Estimates, from a fitted model

# ML-estimated highest Γ-point phonon frequency [cm⁻¹]; ML-estimated indentation hardness [GPa]
Ca2NiSi2O7 is 1031 6.4
Sc3RhC3.84N0.16 is 972 14.5
KP2 is 559 1.76
CeTi6 (Pm-3m, #221) is 267 2.58
Rb2ZnSiO4 is 957 3.95
BaSiSe3 is 489 1.95
HAuC2N2 is 3409 1.72
NaN is 1283 1.48